(C6H8N2)(C6Mn2F4) (space group P-1) by ML-HSE06 hybrid DFT -> bandgap calculated with spin–orbit coupling (SOC) 3.50 eV
Sr2Cu3 (space group Cmcm) by ML-r2SCAN meta-GGA -> imaginary dielectric function ε_2 (interband only) at 2 eV 9.8
Bi2MgTiO6 (space group P4mm) by ML-r2SCAN shifted to the HSE06 gap -> optical anisotropy Δn (589 nm) 0.136
Ba3SrSi2O8 (space group P-3m1) by ML-r2SCAN+U -> electron effective mass along c 0.86 m0
PtTa3Al2 (space group P2/m) by ML-r2SCAN meta-GGA (remark: probably metallic, and in good metals electrons carry most of the heat) -> κ_L,min 0.828 W/m·K
La8Ga2Ge (space group C2/m) by ML-r2SCAN meta-GGA -> bare Drude plasma energy 2.23 eV
Mg3CrN4 (space group P-43m) by ML-r2SCAN meta-GGA -> Debye temperature 646 K
Fe2SeS4 (space group Cm) by ML-r2SCAN+rVV10 -> net magnetization 0.007 T
CaSnO3(001) [Pnma]/Sm2O2Se(01-11) [P-3m1] heterojunction by ML-r2SCAN+rVV10 with HSE06 band edges (remark: 4f levels left out) -> electron barrier from Sm2O2Se into CaSnO3 -1.10 eV
La3Pd4Al4 (space group Pmmm) by ML-r2SCAN+rVV10 -> net magnetic moment μ 0.000 μB per atom
HgIn(01-12) [R-3m] contact on MgS(100) [Fm-3m] by ML-r2SCAN+rVV10 with HSE06 band edges (remark: this method failed a lab check) -> Schottky barrier to the valence band 2.28 eV
NbRh contact on ZnTe(110) by ML-r2SCAN with HSE06 band edges (remark: this method failed a lab check) -> Schottky barrier to the valence band 0.94 eV
Ca3ZnTe2S6F40 (space group Pnma) by ML-r2SCAN+rVV10 shifted to the HSE06 gap -> optical anisotropy Δn in the long-wavelength limit 0.0127
Tl5Nb2Se4Br9 (space group Immm) by ML-HSE06 hybrid DFT -> Δn 0.177
BaNiP2O7 (space group P-1) by ML-r2SCAN+U -> energy change from FM to the most stable non-FM ordering -1 meV per magnetic atom
CsRbCoBiCl6 (space group R-3m) by ML-r2SCAN+rVV10 shifted to the HSE06 gap -> ordinary index n_o at 589 nm (E ⊥ c) 1.88
SrMgTe2 (space group P-1) by ML-r2SCAN+rVV10 -> c_v at 298 K 0.261 kJ/(kg K)
Ba2BN2F (space group P-1) by ML-r2SCAN meta-GGA -> estimated hydrostatic deformation potential of the gap (dE_g/dlnV) -1.46 eV
Tl2RaO2 (space group R-3m) by ML-r2SCAN+SOC -> electronic band gap at the r2SCAN+SOC level 1.72 eV
IrPtZnSb (space group Pmmm) by ML-r2SCAN meta-GGA -> DOS(E_F) 0.365 per eV per atom
RuO2(100) [P42/mnm]/Ge(110) [Fd-3m] by ML-r2SCAN+rVV10 -> shortest nearest-neighbour distance across the interface 1.82 Å
TaGeSi (space group C2/c), neutral Ge vacancy, Ge-rich by ML-r2SCAN meta-GGA -> unrelaxed defect formation energy 2.34 eV
Sr2RhLu3Ge4 (space group P-4m2) by ML-r2SCAN meta-GGA -> imaginary dielectric function ε_2 (interband only) at 1.25 eV 18.3
BaCdPb2C2O9 (space group R-3) by ML-r2SCAN meta-GGA -> Debye temperature 253 K
Rb2NiCo2S4 (space group Fmmm) by ML-r2SCAN meta-GGA -> energy offset ΔE to the next same-spin valence band 0.081 eV
YIr2Ge9 (space group P42/nnm) by ML-r2SCAN meta-GGA -> absorptive part ε_2 of the complex permittivity for 633 nm light 28.7
Pd2PtGe4 (space group C2/m) by ML-r2SCAN meta-GGA -> Debye temperature 297 K
Cs3Ho2Br9 (space group R-3c) by ML-r2SCAN and r2SCAN+rVV10 -> highest polar longitudinal optical phonon frequency 210 1/cm
Au4Ni3 (space group C2/m) by ML-r2SCAN meta-GGA -> wavelength of the reflectance dip 473 nm
AuZn(110) [Pm-3m]/SiC2N4(100) [Pn-3m] by ML-r2SCAN+rVV10 -> interface dipole -1.68 eV
NiGa2HfO6 (space group R3) by ML-r2SCAN+U -> stiffness coefficient c13 133 GPa
Hf6Si7Al16 (space group Fm-3m) by ML-r2SCAN meta-GGA -> highest phonon frequency ω_max 445 1/cm